Approximate values: calculated results with some random noise added.

For interfacial Cd occupying Al or Ga lattice sites in the Al0.25Ga0.75N/GaN(0001) heterostructure (areal density 2.85 × 10¹⁴ cm⁻²), the E(solute at interface) − E(solute in bulk GaN) expected from approximate r²SCAN is about -0.1 eV.
Approximate HSE predicts the pairing energy (energy cost of separating the pair) for neutral defects for the complex formed by interstitial N and interstitial N (N_{i}–N_{i}) in monoclinic hafnium(IV) oxide (No. 14) (remark: N_i can rearrange into a lower defect) to be about 3.37 eV.
In approximate HSE, the metastable E_CBM - E(2+/+) associated with the complex formed by interstitial H and a Ga-on-Mg substitution (H_{i}–Ga_{Mg}) in B1 magnesium monoxide is 1.68 eV.
Property: VBO (ZrO2 − ZnO); system: Fm-3m ZrO2(111) on P63mc ZnO(10-10); approximate r²SCAN+rVV10 with HSE06 band edges value: -0.36 eV.
For the complex formed by the B vacancy and a Si-on-As substitution (V_{B}–Si_{As}) in cubic boron monoarsenide, the E(0/−) - E_VBM expected from approximate HSE is 0.06 eV.
Checked the approximate PBE0 E(+/0) - E_VBM for the complex formed by a Li-on-Ga substitution and a F-on-O substitution (Li_{Ga}–F_{O}) in β-gallium sesquioxide (No. 12) and got about 1.5 eV.
Note on the complex formed by antisite N on the O sublattice and a C-on-N substitution (N_{O}–C_{N}) in Si2N2O (disilicon dinitride oxide) (No. 36): E(+/0) - E_VBM with approximate HSE is about 0.6 eV.
Within approximate r²SCAN+rVV10 with HSE06 band edges, the VBO (BiTeBr − GeH) for a GeH/BiTeBr van der Waals heterostructure (remark: unreliable, as it has next to no gap; this method failed a lab check: barrier for holes) comes to -1.80 eV.
When a GaS/HfSSe van der Waals heterostructure is treated with approximate r²SCAN+rVV10 with HSE06 band edges, the CBO (GaS − HfSSe) is about 1.23 eV.
Method: approximate HSE; property: E_CBM - E(0/−); structure: the complex formed by a N-on-O substitution and a N-on-O substitution (N_{O}–N_{O}) in low quartz (silicon(IV) oxide) (remark: the host may rearrange around N_O–N_O(0); N_O–N_O(0) may not be converged); value: 3.61 eV.
If approximate HSE is used for the complex formed by a Ti-on-Hf substitution and a N-on-O substitution (Ti_{Hf}–N_{O}) in HfSiO4 (hafnium(IV) silicate) (No. 141), the resulting pairing energy (energy cost of separating the pair) for neutral defects is -0.2 eV.
System: Li as an interstitial at the interface of Ge on Si(110) (0.8×10¹⁴ per cm²); functional: approximate r²SCAN; segregation energy relative to bulk germanium: about -0.03 eV.
